Neural-network predictions for real and hypothetical materials (not calculations).

When Pb2La2CoTe2O12 (R-3, rhombohedral) is calculated with ML-r2SCAN+U shifted to the HSE06 gap, the lowest photon energy with direct absorption coefficient α_dir ≥ 1 μm⁻¹ is 4.12 eV.
When Ba2YCr3O8 (R3) is calculated with ML-r2SCAN+U, the density ρ is 5.99 g/cc.
When AsS (Cmc21, orthorhombic) (at a temperature of 300 K) is calculated with ML-r2SCAN+rVV10, the median free path ℓ of the phonons that carry heat is 14.9 nm.
When Mn6Rh5Al (Cmmm, orthorhombic) is calculated with ML-DFT (r2SCAN), the transverse speed of sound is 3.07 km s⁻¹.